Machine-learning estimates, not calculations

[estimated r²SCAN+rVV10] film of rhombohedral Sb2Te3 (0001) on orthorhombic KCuO2 (110): work of separation = 0.22 J/m²